A fitted model's guesses for possibly hypothetical materials (not calculations).

| formula | functional | remark | result |
|---|---|---|---|
| tetragonal PtS(101)/tetragonal Ag2BaGeS4(001), lattice match 2 | ML-r2SCAN+rVV10 with HSE06 band edges | - | hole barrier from PtS into Ag2BaGeS4 0.10 eV |
| tetragonal CaHI(001)/monoclinic La2SiO5(010) | ML-r2SCAN+rVV10 with HSE06 band edges | - | hole barrier from CaHI into La2SiO5 0.26 eV |
| R-3m Sr3V2O8(0001) on F-43m InP(100) | ML-r2SCAN+rVV10 with HSE06 band edges | - | hole barrier from Sr3V2O8 into InP -3.00 eV |
| rhombohedral B6O(0001)/orthorhombic PtF4(010) | ML-r2SCAN+rVV10 with HSE06 band edges | - | hole barrier from B6O into PtF4 -0.03 eV |
| Cc Cu2SiSe3(010) on P42/mnm MgF2(110) | ML-r2SCAN+rVV10 with HSE06 band edges | - | hole barrier from Cu2SiSe3 into MgF2 6.33 eV |
| Fm-3m GeTe(100) on R-3m GeSb2Te4(0001) | ML-r2SCAN+rVV10 with HSE06 band edges | - | hole barrier from GeTe into GeSb2Te4 0.37 eV |
| orthorhombic YF3(010)/orthorhombic BaSiN2(010) | ML-r2SCAN+rVV10 with HSE06 band edges | - | hole barrier from YF3 into BaSiN2 -7.25 eV |
| hexagonal GaN(11-20)/orthorhombic GeAsSe(001) | ML-r2SCAN+rVV10 with HSE06 band edges | - | hole barrier from GaN into GeAsSe 0.24 eV |
| cubic KF(100)/rhombohedral RbPrSe2(10-14) | ML-r2SCAN+rVV10 with HSE06 band edges | 4f levels left out | hole barrier from KF into RbPrSe2 -4.67 eV |
| orthorhombic CsO(010)/hexagonal GaN(10-10) | ML-r2SCAN+rVV10 with HSE06 band edges | - | hole barrier from CsO into GaN 1.06 eV |
| TiO2(110) [P4_2/mnm]/tetragonal InGaP2(100) [zincblende (110)] | ML-r2SCAN+rVV10 with HSE06 band edges | - | hole barrier from TiO2 into InGaP2 -2.31 eV |
| cubic RbBr(100)/trigonal MgAl2C2(0001) | ML-r2SCAN+rVV10 with HSE06 band edges | - | hole barrier from RbBr into MgAl2C2 -3.19 eV |